CsLuSe2 (cesium lutetium selenide) (R-3m) by ML-r2SCAN+rVV10 -> shear modulus 26.6 GPa
intermetallic Na2BiAlSn4 (P21) by ML-r2SCAN+rVV10 -> shear modulus 21.3 GPa